These calculated values have been blurred a little, so none is exact.

For a system consisting of Sb for Si in plane 1 (site 3, with 4 Ti and 2 Si as neighbours) at a contact of amorphous Ti0.50Si0.50 on Si, sample 7, the approximate r2SCAN (VASP, unrelaxed, k points: 4, spin orbit: False) segregation energy from the bulk is about -1.26 eV.
The predicted binding energy (positive if they attract) (Fe_Ga(0) + v_Ga(-3) → Fe_Ga–v_Ga(-3)) for the Fe(Ga)-v(Ga) associate in wurtzite gallium nitride, using approximate HSE06, is 0.40 eV.
With exchange and correlation described by approximate r2SCAN+rVV10, the work of separation for a GaN (110) [F-43m]/Ag2MoO4 (110) [Fd-3m] junction is about 1.4 J/m².
The table lists the approximate r2SCAN+rVV10 with HSE06 band edges conduction offset (film less substrate) for a ZrO2 (110) [Fm-3m]/SnNb2O6 (100) [C2/c] junction as 1.7 eV.
